Machine-learned estimates follow: all values approximate what the named method would give, and none is a calculation or measurement. Some random noise has been added.

Using ML-predicted r2SCAN+rVV10, we find that the relaxed separation work (lower of the values for leaving the impurity on the film or on the substrate) for Ni(111)/HfSiO4(100) (zircon structure) with a sheet density of 1.4e15 O atoms per cm² between film and substrate (remark: this method failed a lab check: a work of adhesion's change between two substrates) is 0.66 J/m².
Checked the ML-predicted HSE06 binding energy (neutral pair relative to its separate neutral parts, positive if bound) for F on the Ge sublattice directly beside one C atom in place of a host Ge atom in SiGe (F-43m) and got 0.4 eV.
Within the ML-predicted r2SCAN approximation, the work of separation (relaxed, with the impurity staying on whichever surface gives the lower energy) for Sr(111) in contact with Ta-ended Ta2N(10-11) (ε-Fe2N structure) across an interface containing 10.3 atoms/nm² of Cl (remark: not checked against measurements) takes the value 0.9 J/m2.
For a complex of substitutional Ca on the Zn site and a single N atom replacing Se at nearest-neighbour separation in ZnSe (F-43m), the ML-predicted HSE06 neutral binding energy (referenced to the two isolated neutral defects, positive if pairing is favoured) is 1.8 eV.
Modelling a complex of Na on the In sublattice and the P monovacancy at nearest-neighbour separation in zinc-blende InP (remark: all defects neutral) with ML-predicted HSE06, one finds that the pair binding energy is about 2.46 eV.
In the case of a single Ag interstitial at an interface site in the Sc/Ge(110) stack (remark: an idealized interface), the segregation energy from ML-predicted r2SCAN is about -2.84 eV.
At the ML-predicted r2SCAN level, the relaxed separation work for K(110) bonded to Co2Si-type Ni2Si(100) with 2.50 ML of Mg in between (remark: not checked against measurements) is 0.48 J/m².
The entry for Bi on the Ga sublattice in the first coordination shell of C on the O sublattice in β-Ga2O3 records the ML-predicted HSE06 neutral complex binding energy as about 2.4 eV.
With the ML-predicted r2SCAN functional, the segregation energy (final minus initial energy as the dopant leaves the semiconductor interior for the best interface site) for an interstitial N atom at the interface of Mo on Si(111) (remark: an idealized interface) works out to -1.2 eV.
The ML-predicted HSE06 trap binding energy (last interstitial only, all species neutral, positive if trapped) for Si containing a single Hf interstitial attached to a complex of one vacancy and four Sb on adjoining lattice sites is about 1.4 eV.
Note on Zr at an interstitial site and Sn substituting for Si side by side in SiGe, ordered as zinc blende (the real alloy is random): pair binding energy (neutral charge states, negative if unbound) with ML-predicted HSE06 is 0.0 eV.
Method: ML-predicted r2SCAN; property: minimum segregation energy (interface minus semiconductor interior, at the most favourable site); structure: the N-on-Si substitution at the interface between VGe2 (CrSi2 type) and Si(110) (remark: an idealized interface); value: about -1.8 eV.
